Estimated by a model fitted to DFT

I213 Hg3S2Cl2(100) on Pm-3m CsPbCl3(100) | ML-predicted r2SCAN+rVV10 | W$_{sep}$: 0.37 J/m^2